Surrogate-model predictions

{"formula": "sapphire (aluminium oxide)", "case": "Mg-on-Al substitution complexed with a Mg-on-Al substitution", "xc": "estimated HSE", "complex binding energy for Mg_Al^{1-} + Mg_Al^{1-} -> (Mg_Al-Mg_Al)^{2-} (> 0 is attractive) [eV]": -0.51}
{"formula": "4H-carborundum", "sg": "P63mc", "case": "In-on-Si substitution complexed with a vacant Si site", "xc": "ML-HSE", "remark": "shallow levels aren't counted", "E(3−/4−) - E_VBM [eV]": 3.03}
{"formula": "wurtzite gallium(III) nitride", "case": "Ta-on-Ga substitution complexed with an Y-on-Ga substitution", "xc": "surrogate HSE", "remark": "shallow levels aren't counted", "E(2+/1+) - E_VBM [eV]": 2.48}
{"formula": "cubic indium(III) phosphide", "sg": "F-43m", "case": "interstitial C atom complexed with an interstitial C atom", "xc": "surrogate HSE", "complex binding energy for C_i^{0} + C_i^{1+} -> (C_i-C_i)^{1+} (> 0 is attractive) [eV]": 2.43}
{"formula": "diamond-cubic elemental silicon", "case": "interstitial Hf (Hf_i) diffusion, q = +4", "xc": "ML-predicted r²SCAN", "migration barrier [eV]": 1.66}
{"formula": "bixbyite indium sesquioxide", "case": "interstitial Re (Re_i) diffusion, q = +1", "xc": "surrogate HSE", "migration barrier [eV]": 1.97}
{"formula": "rhombohedral lanthanum aluminum oxide", "sg": "R-3c", "case": "Ag-on-Al substitution complexed with a Sr-on-Al substitution", "xc": "estimated HSE", "complex binding energy for Fermi level at the conduction band minimum (> 0 is attractive) [eV]": -0.17}
{"formula": "wurtzite BeO", "sg": "P63mc", "case": "Hf on Be's site next to a vacancy of Be", "xc": "ML-HSE", "complex binding energy for Fermi level at the valence band maximum (> 0 is attractive) [eV]": -0.08}
{"formula": "wurtzite AlN", "sg": "P63mc", "case": "Cl on N's site next to Fe on Al's site", "xc": "ML-estimated HSE", "remark": "shallow levels aren't counted", "E(0/1−) - E_VBM [eV]": 5.27}
{"formula": "β-Si3N4", "sg": "P63/m", "case": "Sb on Si's site next to interstitial Cr", "xc": "ML-estimated HSE", "complex binding energy for Sb_Si^{1+} + Cr_i^{0} -> (Sb_Si-Cr_i)^{1+} (> 0 is attractive) [eV]": 0.88}
{"formula": "rock-salt magnesia", "case": "Cu-on-Mg substitution complexed with a Re-on-Mg substitution", "xc": "ML-predicted HSE", "remark": "shallow levels aren't counted", "E(0/1−) - E_VBM [eV]": 5.26}
{"formula": "h-boron nitride", "sg": "P63/mmc", "case": "Sb-on-B substitution complexed with an interstitial K atom", "xc": "ML-HSE", "complex binding energy for Sb_B^{1-} + K_i^{1+} -> (Sb_B-K_i)^{0} (> 0 is attractive) [eV]": 2.12}
{"formula": "CaF2", "sg": "Fm-3m", "case": "P on F's site next to Y on Ca's site", "xc": "estimated HSE", "complex binding energy for P_F^{2-} + Y_Ca^{1+} -> (P_F-Y_Ca)^{1-} (> 0 is attractive) [eV]": 1.83}
{"formula": "low quartz (silicon dioxide)", "case": "Be-on-Si substitution complexed with a Fe-on-Si substitution", "xc": "ML-estimated HSE", "complex binding energy for Be_Si^{0} + Fe_Si^{0} -> (Be_Si-Fe_Si)^{0} (> 0 is attractive) [eV]": 1.46}
{"formula": "monoclinic hafnium dioxide", "sg": "P21/c", "case": "Ag-on-Hf substitution complexed with a Si-on-Hf substitution", "xc": "estimated HSE", "complex binding energy for Ag_Hf^{0} + Si_Hf^{0} -> (Ag_Hf-Si_Hf)^{0} (> 0 is attractive) [eV]": 1.13}
{"formula": "cubic yttrium(III) oxide", "case": "Ge-on-Y substitution complexed with a Sn-on-Y substitution", "xc": "ML-HSE", "complex binding energy for Ge_Y^{1-} + Sn_Y^{1+} -> (Ge_Y-Sn_Y)^{0} (> 0 is attractive) [eV]": 0.6}
{"formula": "wurtzite zinc(II) oxide", "case": "P-on-O substitution complexed with an interstitial Cr atom", "xc": "estimated HSE", "complex binding energy for P_O^{1+} + Cr_i^{3+} -> (P_O-Cr_i)^{4+} (> 0 is attractive) [eV]": 0.11}
{"formula": "argutite (germanium oxide)", "case": "Ga-on-Ge substitution complexed with a Ga-on-Ge substitution", "xc": "ML-estimated HSE", "complex binding energy for Fermi level in the middle of the gap (> 0 is attractive) [eV]": -0.44}
{"formula": "ZB gallium(III) arsenide", "case": "Be-on-Ga substitution complexed with a Cd-on-Ga substitution", "xc": "ML-predicted HSE", "complex binding energy for Be_Ga^{1-} + Cd_Ga^{1-} -> (Be_Ga-Cd_Ga)^{2-} (> 0 is attractive) [eV]": -0.24}
{"formula": "monoclinic zirconium oxide", "case": "Mn-on-Zr substitution complexed with a Si-on-Zr substitution", "xc": "ML-predicted HSE", "complex binding energy for Fermi level at the conduction band minimum (> 0 is attractive) [eV]": -0.23}
{"formula": "C", "sg": "Fd-3m", "case": "Sc on C's site next to interstitial C", "xc": "ML-HSE", "complex binding energy for Sc_C^{1-} + C_i^{1-} -> (Sc_C-C_i)^{2-} (> 0 is attractive) [eV]": 2.04}
{"formula": "monoclinic gallia", "case": "Cu-on-Ga substitution complexed with a S-on-O substitution", "xc": "ML-HSE", "complex binding energy for Fermi level at the conduction band minimum (> 0 is attractive) [eV]": 0.5}
{"formula": "rutile stannic oxide", "case": "As-on-O substitution complexed with an interstitial H atom", "xc": "ML-HSE", "remark": "shallow levels aren't counted", "E_CBM - E(6+/4+) [eV]": 2.16}
{"formula": "rutile TiO2", "sg": "P42/mnm", "case": "C on O's site next to a vacancy of O", "xc": "ML-predicted HSE", "complex binding energy for C_O^{2-} + Va_O^{2+} -> (C_O-Va_O)^{0} (> 0 is attractive) [eV]": 0.51}
{"formula": "monoclinic indium gallium zinc oxide", "sg": "P2/m", "case": "Ge-on-In substitution complexed with a Li-on-Zn substitution, alloy with ordered site occupancy", "xc": "ML-estimated HSE", "remark": "shallow levels aren't counted", "E(1+/0) - E_VBM [eV]": 0.33}
{"formula": "zinc-blende ZnSe", "sg": "F-43m", "case": "Cl-on-Se substitution complexed with a La-on-Zn substitution", "xc": "ML-estimated HSE", "remark": "shallow levels aren't counted", "E(2+/0) - E_VBM [eV]": 2.21}